| compound | space group | method | vibrational Helmholtz free energy at 600 K [meV/atom] |
|---|---|---|---|
| C8CaCl16Cu8O24Sr7 | P-1 | ML-DFT (r2SCAN) | -73 |
| Ba3O5Sc2Se | P4/mmm | ML-DFT (r2SCAN) | -113 |
| Cu2InSn | Amm2 | ML-DFT (r2SCAN) | -211 |
| Cs5CuP2 | P63/mmc | ML-r²SCAN+rVV10 | -274 |
| HgSe5Sr2Zn2 | I-4m2 | ML-r²SCAN+rVV10 | -216 |
| CsHoO8P2Rb2 | P-3m1 | ML-DFT (r2SCAN) | -74 |
| AsCuF | Cmcm | ML-r²SCAN+rVV10 | -150 |
| N4NiTh5 | Cmcm | ML-DFT (r2SCAN) | -139 |